C14H11NO (space group P21, No. 4), V_C, at the chemical potential limit most favorable to the defect
functional: ML-r²SCAN with HSE06 band edges
remark: further charges may be stable
formation energy with Fermi level in mid gap: 0.48 eV

Se73As22S5 glass
functional: ML-r²SCAN with HSE06's shift
remark: a learned potential made the glass; this method failed a lab check
predicted Tauc gap: 1.52 eV

a-SiO2/a-HfO2 (oxide layer: 75% V + 25% Ag)
functional: ML-DFT (r2SCAN)
remark: a learned potential made the glass; this method failed a lab check; the HfO2 is largely crystalline
threshold shift: -0.425 V

Y solute in Co at 650 K
functional: ML-DFT (r2SCAN)
free energy of segregation to grain boundaries: -1.51 eV

RbGe3NbO9 (space group P-6c2, No. 188)
functional: ML-DFT (r2SCAN)
static dielectric constant: 9.8

SbSCl9 (space group C2/m)
functional: ML-r²SCAN+rVV10
electron effective mass: 2.01 electron masses

K2PtCl6(110) [Fm-3m]/Cu2CdFeTe4(001) [I-42m] interface
functional: ML-r²SCAN+rVV10 with HSE06 band edges
valence offset (film less substrate): -2.14 eV

SnPO3F (stannous monofluorophosphate) (space group P21/c, No. 14), N_O, at the chemical potential limit most favorable to the defect
functional: ML-r²SCAN+rVV10 with HSE06 band edges
remark: further charges may be stable
formation energy with Fermi level in mid gap: 0.89 eV